Learned estimates of DFT results (not calculations).

- LiIn(CN2)2 (Pbcn, no. 60), (101) face, from the bulk band edges: ML-HSE ionization potential (IP) 6.71 eV
- Rb6PdS4 (P63mc), (11-20) surface, from the bulk band edges: ML-HSE ionization potential (IP) 2.84 eV
- Mg4ZnS5 (I-4m2), (100) surface, from the bulk band edges: ML-HSE ionization potential (IP) 7.00 eV
- ordered Cs0.5K0.5Cl3 (P2/m, no. 10), (101) face, from the bulk band edges: ML-HSE ionization potential (IP) 7.21 eV
- MgCaTe2 (P42/ncm, no. 138), (100) face, from the bulk band edges: ML-HSE ionization potential (IP) 5.54 eV
- Cu2V2O7 (C2/c, no. 15), (31-3) face, from the bulk band edges: ML-HSE ionization potential (IP) 8.31 eV
- ordered Zr0.75Ti0.25Se2 (R-3c, no. 167), (0001) face, from the bulk band edges: ML-HSE ionization potential (IP) 6.01 eV
- SbOBr (P21/c, no. 14), (010) face, from the bulk band edges: ML-HSE ionization potential (IP) 6.86 eV